Estimated by a model fitted to DFT

Ni(110) (Fm-3m) deposited on NiAs(10-11) (P63/mmc); ML-estimated r2SCAN+rVV10; interfacial work of separation: 3.86 J/m2
P21/m HfSe3(001) on Pnma NdRhO3(100); ML-estimated r2SCAN+rVV10; interfacial work of separation: 0.64 J/m2
Pm-3m LiTl(110) on Cmmm CdUO4(010); ML-estimated r2SCAN+rVV10 (remark: this method failed a lab check: work of separation); interfacial work of separation: 1.32 J/m2
Pnma Pd3B(010) on Fm-3m CeO2(110); ML-estimated r2SCAN+rVV10 (remark: this method failed a lab check: work of separation); interfacial work of separation: 1.38 J/m2
I4/mmm Ba2PbO4(001) on R-3m SrCN2(01-12); ML-estimated r2SCAN+rVV10; interfacial work of separation: 0.61 J/m2
Fm-3m CdO(100) on Fd-3m C(111); ML-estimated r2SCAN+rVV10; interfacial work of separation: 1.66 J/m2
PbI2(0001) (P63mc) deposited on AlAs(110) (F-43m); ML-estimated r2SCAN+rVV10; interfacial work of separation: 0.2 J/m2
RbTbS2(10-11) (R-3m) deposited on MoTe2(0001) (P63/mmc); ML-estimated r2SCAN+rVV10; interfacial work of separation: 0.22 J/m2
Pt2B(0001) (P63/mmc) deposited on BaAg2(121) (Imma); ML-estimated r2SCAN+rVV10; interfacial work of separation: 2.39 J/m2
CuAu(101) on SrO(001) (rock salt structure); ML-estimated r2SCAN+rVV10 (remark: this method failed a lab check: a work of adhesion's change between two substrates); interfacial work of separation: 0.9 J/m2
P63/mmc Al5C3N(0001) on R3m MoS2(0001); ML-estimated r2SCAN+rVV10; interfacial work of separation: 0.78 J/m2
CaGa2As2(10-14) (R-3m) deposited on CaCd2Sb2(0001) (P-3m1); ML-estimated r2SCAN+rVV10; interfacial work of separation: 0.89 J/m2